# Approximate values from a learned model for materials that may not exist (not simulated directly)

Formula & Symmetry & Theory & Drude plasma energy ħΩ_p [eV] \\
\hline
Sc3Al4In2Fe6Rh3 & Fm-3m & ML-r²SCAN & 2.1 \\